Estimates from a network trained on simulations for materials that may not exist (not first-principles results).

With ML-r2SCAN + spin-orbit coupling, we obtain for LiRhSiO₄ (space group Pnma) a conduction-band spin-splitting coefficient α of 0.000 eV Å. With ML-DFT-r2SCAN, we obtain for Zn₂Fe₃Co (space group P6₃/mmc) an ε2^inter(0.75 eV) of 40. Calculations on CdIrO₃ (space group P2/m) with ML-DFT-r2SCAN yield a vibrational Helmholtz free energy at 1000 K of -243 meV/atom. Calculations on Ni₇MoPt₅ (space group C2/m) with ML-DFT-r2SCAN yield a theoretical density of 15 g/cm^3. Calculations on ordered Cd₀.₅Mg₀.₅Cl₂ (space group C2/m) with ML-r2SCAN+rVV10 yield a cohesive energy of 3.2 eV atom⁻¹. With ML-DFT-r2SCAN, we obtain for CuAl₂(P₂O₇)₂ (space group P-1) (at a temperature of 300 K) a median lifetime of heat-carrying phonons of 7 ps. With ML-DFT-r2SCAN, we obtain for CoAlRh₂O₆ (space group Cmmm) a spin-orbit-corrected cohesive energy E_coh of 5.2 eV atom⁻¹. With ML-r2SCAN+rVV10, we obtain for NaInNpCl6 (space group P-31c) a net spin moment of 0.32 Bohr magnetons per atom. With ML-DFT-r2SCAN, we obtain for CaPd₃P₂ (space group C2/m) a reflectance at a wavelength of 650 nm of 57 %. Calculations on a-(SiO₂)₀.₅₇₇(Al₂O₃)₀.₂₂₇(TiO₂)₀.₁₆(BaO)₀.₀₃₇ with ML-r2SCAN with HSE06's shift (remark: a learned potential made the glass; this method failed a lab check) yield a n at 633 nm of 1.63. Calculations on HfPd4Al5 (space group P4/mmm) with ML-DFT-r2SCAN yield an Im(ε) at 633 nm of 11. Calculations on InGaFe2O6 (space group P21) (at 300 K) with ML-r2SCAN+U yield a heat-capacity-weighted anharmonic linewidth-to-frequency ratio in percent of 2.3. With ML-DFT-r2SCAN, we obtain for Ru₅₃Co (space group R32) a spin polarization ratio at the Fermi energy (absolute value) of 2 %. With ML-DFT-r2SCAN, we obtain for Mn2Al3GaCu6Pd3Pt9 (space group Cmmm) a magnetization of 0.02 T. With ML-DFT-r2SCAN, we obtain for Be₆HgGe₃P₂N₁₂ (space group R-3) an ε_ion of 6. With ML-DFT-r2SCAN, we obtain for YTiBO₅ (space group C2/c) a largest phonon DOS gap of 27 cm^-1. Calculations on Ba₃Sc₂As₄ (space group Pnma) (at a temperature of 300 K) with ML-r2SCAN+rVV10 yield a CV of 1.3 MJ/(m³ K). Calculations on BaNiIAs (space group P4/nmm) with ML-r2SCAN+rVV10 yield a lowest plasmon energy ħω_pl of 7 eV. With ML-r2SCAN+U and HSE06, we obtain for TaMg₂TiO₆ (space group R3) a maximum TSM electromechanical coupling k² of 3 %. Calculations on Sn₃PdS (space group Cmcm) with ML-DFT-r2SCAN yield an absorptive part ε2 of the interband dielectric function averaged from 800 to 2500 nm of 31. Calculations on Mg₂BiO₂(AsO₄) (space group Cmcm) with ML-DFT-r2SCAN yield an infrared intensity sum of 6021 km/mol. Calculations on OsBrClF₂ (space group C2) with ML-r2SCAN+rVV10 yield an effective mass of holes in the c direction of 2.5 m₀. With ML-DFT-r2SCAN, we obtain for HfTiInCo (space group P-3m1) an ε2^inter(1.25 eV) of 27. Calculations on CdGeAsP (space group I2₁2₁2₁) with ML-DFT-r2SCAN yield a Fröhlich coupling constant α for holes of 0.13.